Machine-learning estimates, not calculations

α-quartz SiO2 (space group P3221), As-Ga pair (As_Si–Ga_O)
functional: ML-estimated HSE06
binding energy (positive if they attract) (As_Si(+1) + Ga_O(+1) → As_Si–Ga_O(+2)): 1.35 eV

monoclinic HfO2 (space group P21/c), Te on O's site next to interstitial H
functional: surrogate HSE06
binding energy (positive if they attract) (Te_O(0) + H_i(+1) → Te_O–H_i(+1)): 0.49 eV

α-quartz GeO2 (space group P3121), N on O's site next to interstitial Mn
functional: surrogate HSE06
binding energy (positive if they attract) (Fermi level at mid-gap): 1.93 eV

fluorite CaF2, Te-Ni pair (Te_F–Ni_i)
functional: surrogate HSE06
binding energy (positive if they attract) (between neutral defects): 2.26 eV

h-BN, As-B pair (As_B–B_i)
functional: surrogate HSE06
remark: shallow levels aren't counted
transition level above valence band (+2/+1): 0.94 eV

bixbyite In2O3 (space group Ia-3), Ca on In's site next to a vacancy of O
functional: ML-estimated HSE06
binding energy (positive if they attract) (Ca_In(0) + v_O(+2) → Ca_In–v_O(+2)): 0.47 eV

α-Al2O3 (space group R-3c), Fe on Al's site next to Mg on Al's site
functional: ML-HSE06
remark: shallow levels aren't counted
transition level above valence band (+1/0): 0.85 eV

zinc blende GaAs, Cd hopping between interstitial positions, q = 0
functional: surrogate r2SCAN
migration barrier: 0.78 eV